Machine-learning estimates for real and hypothetical materials.

ML-DFT (r2SCAN) predicts that Yb$_3$Zr$_2$Sc$_5$H$_9$Rh$_3$ (R$\bar{3}$m) has a shear modulus G of 38 GPa.

ML-DFT (r2SCAN) gives Y3Nb6Co3RhS (Pmm2) a shear modulus G of 52 GPa.

ML-r2SCAN+rVV10 predicts that KCu$_2$SbSe$_4$ (P$\bar{3}$) has a shear modulus G of 15 GPa.

ML-DFT (r2SCAN) gives Al$_{11}$Ir$_4$ (P4$_2$/mnm) a shear modulus G of 75 GPa.

ML-r2SCAN+U gives LiLuMnO$_3$ (Cmcm) a shear modulus G of 44 GPa.

ML-DFT (r2SCAN) predicts that K$_3$Li$_{36}$LaHfFe$_2$ (Im$\bar{3}$m) has a shear modulus G of 6 GPa.

ML-DFT (r2SCAN) gives Ti$_3$Co$_4$Ge$_2$Si$_2$ (Immm) a shear modulus G of 107 GPa.

ML-DFT (r2SCAN) predicts that SrNbTaB$_6$ (P6mm) has a shear modulus G of 192 GPa.